# Surrogate-model predictions for possibly hypothetical materials (not simulated directly)

When the (113) surface plane of CrIn2Ni9 (P4/mmm, tetragonal) is calculated with ML-RPBE, the adsorption energy of H by RPBE is -0.6 eV.
When the (110) surface of Li2La2ZnInAg2 (Fm-3m) is calculated with an ML model of the study of adsorption in HSE06+D4 (starting from r2SCAN's structures), the adsorption energy of H by HSE06+D4 is -0.8 eV.
We ran an ML model of the study of adsorption in HSE06 (starting from r2SCAN's structures) on the (101) surface plane of CuS4SnTi (Imma, orthorhombic) and found that its adsorption energy of H by HSE06 is -0.4 eV.
We ran ML-RPBE on the (114) surface plane of As3Ni12Zn (P4/mmm, tetragonal) and found that its adsorption energy of COOH by RPBE is -0.9 eV.
When the (11-1) surface plane of Al7Co8Si5 (P1, triclinic) is calculated with ML-BEEF-vdW, on RPBE's structures, the adsorption energy of O by BEEF-vdW is -1.2 eV.
We ran ML-r2SCAN on the (001) surface plane of Cu9Si4Sr (I4/mcm, tetragonal) and found that its adsorption energy of O by r2SCAN is -0.8 eV.
When the (40-1) surface plane of Au7CuInTi (Cm, monoclinic) is calculated with ML-RPBE, the adsorption energy of S by RPBE is -1.2 eV.
When the (11-21) surface plane of AgErZn (P-62m, hexagonal) is calculated with ML-RPBE, the adsorption energy of H by RPBE is -0.6 eV.